Estimates, from a fitted model

Columns: ML-estimated fusion temperature [K]; ML-estimated thermal conductivity κ [W/(m K)]; ML-estimated heat of formation [eV atom⁻¹]
CuAs2: 863 13 -0.07
SnCl4: 290 1.3 -1.1
AsCl5: 248 1.3 -0.59
Si7Mo10: 2340 16 -0.41
CeTl3Cl6: 810 0.45 -1.7
ScMn: 1517 24 -0.16
Fe3As: 1234 8 -0.13
Fe3.1Zr0.2Ge: 1530 8 -0.19
V8Co: 1808 25 -0.10
Na8CeO6: 1287 3.6 -2.0
CdHI: 492 1.0 -0.29
Cs4Zn2Sb2Te7: 894 0.48 -0.74
AsSnI5S: 497 0.46 -0.33
N5Co3: 1169 21 0.24
Ag2MgGeS4: 1169 0.66 -0.66
Ca4TlAsBr6: 1090 0.74 -1.9